Predictions of a model fitted to DFT

HfC/AlAs(110) by ML-DFT (r2SCAN) -> interface energy 1.09 J/m²
Au host with Li solute at T = 750 K by ML-DFT (r2SCAN) -> free energy of segregation to grain boundaries -0.08 eV
Bi2OS2 (Ibam) by ML-hybrid DFT (HSE06) -> electronic permittivity 10.3
glassy Al₂O₃-B₂O₃-GeO₂ (25.7 mol% B₂O₃ and 9.5 mol% GeO₂, balance Al₂O₃) by ML-r²SCAN+rVV10 (remark: a learned potential made the glass) -> formation energy -2.94 eV/atom